GaAu3La2 (Fmmm) by ML-r2SCAN → plasma frequency 3.60 eV
Pb3Se2S3F19 (C2) by ML-r2SCAN → ε_elec from r2SCAN 2.86
Ga2W (C2/m) by ML-r2SCAN → plasma frequency 2.76 eV
Zn2Sr2As3 (C2/m) by ML-r2SCAN → heat of formation -0.92 eV per atom
Pnma BaCu2Se2(001) on P42/mnm SnO2(100) by ML-r²SCAN+rVV10 with HSE06 band edges → hole barrier from the film into the substrate 3.01 eV
amorphous Si96Ba4 oxide by ML-r²SCAN+rVV10 (remark: a learned potential made the glass) → energy of formation ΔE_f -3.00 eV per atom
HfO2 (hafnium(IV) oxide) (P42/mnm), migration of the oxygen interstitial, path: the easiest by ML-r²SCAN on a learned potential's paths → migration energy barrier 1.11 eV
Y72N25C3 glass (ρ = 2.309 g/cm³) by ML-r²SCAN+rVV10 (remark: a learned potential made the glass) → energy of formation ΔE_f -0.78 eV per atom
TiAl2Fe6Ge3 (P3m1), neutral Ge vacancy, Ge-rich by ML-r2SCAN → formation energy 1.45 eV
Sr3P2 (tristrontium diphosphide) (Ia-3) by ML-r²SCAN+rVV10 → hole effective mass 6.4 mₑ
Ba18Te6Se9S2O (P-1) by ML-r²SCAN+rVV10 → bulk elastic modulus 37.1 GPa
HfSe3(001)/PbZrO3(001) stack by ML-r²SCAN+rVV10 with HSE06 band edges → hole barrier from the film into the substrate -0.08 eV
V3Sr5O12I (P63/m) by ML-r2SCAN → bulk elastic modulus 61 GPa
MgO-Y2O3 glass (molar ratio 81:19) by ML-r2SCAN (remark: a learned potential made the glass) → predicted energy gap including band tails 3.62 eV
Sb2Pd4O9 (I-4m2), Sn(Sb) defect by ML-HSE06 (remark: further charges may be stable) → (0/-) acceptor level above the valence band 0.20 eV
K2TiCl6 (potassium hexachlorotitanate(IV)) (C2/m), (11-1) surface plane, from the bulk band edges by ML-HSE06 → VBM depth below vacuum 7.76 eV